Ge0.15Te0.16S0.69 glass was studied in ML-r2SCAN+rVV10 (remark: a learned potential made the glass), where its density equals 3.08 g/cc.
A Sb-on-Te substitution in Co2Ge3Te3 (R-3, no. 148) (at the chemical potential limit most favorable to the defect) was studied in ML-r2SCAN with HSE06 band edges (remark: further charges may be stable), where its ΔHf (EF = E_VBM + Eg/2) equals 0.02 eV.
ReF2I2 (P2/m, no. 10) was studied in ML-HSE06+D3, where its estimated energy gap equals 1.71 eV.
bilayer HfNbSe4 was studied in ML-r2SCAN+rVV10 (remark: this method failed a lab check), where its W_sep equals 0.337 J/m^2.
monolayer TiS3 on Pt3Sn(111) was studied in ML-r2SCAN+rVV10 with HSE06 band edges (remark: this method failed a lab check), where its φBn equals 0.21 eV.
Within ML-r2SCAN+rVV10 with HSE06 band edges, the Au(001)/fluorite-type ThO2(111) interface is found to have a φBn of 3.19 eV.
Within ML-r²SCAN, the (201) surface of ZrP2S6 (P42/m) (from the bulk band edges) is found to have an ionization potential (IP) of 6.33 eV.
Within ML-DD-RSH-CAM, an As vacancy in germanium monoarsenide (C2/c, no. 15) (remark: further charges may be stable) is found to have a (0/−) charge transition level above the VBM of 0.31 eV.
glassy Ta0.58Pt0.42 was studied in ML-r²SCAN (remark: a learned potential made the glass; the modulus is about 15% above a fully relaxed glass's), where its Young modulus equals 157 GPa.
Within ML-r2SCAN with HSE06 band edges, a Cs-on-Sr substitution in strontium orthophosphate (R-3m, no. 166) (at the chemical potential limit most favorable to the defect) (remark: further charges may be stable) is found to have a ΔHf (EF = E_VBM + Eg/2) of -0.61 eV.
Within ML-r²SCAN, Pd3Pt on amorphous SiO2 (remark: a learned potential made the glass; this method failed a lab check) is found to have an eWF of 4.81 eV.
Within ML-r²SCAN, ZnPd2SnB(10-10) surface (P-62m, no. 189) is found to have a surface energy γ of 0.90 J/m^2.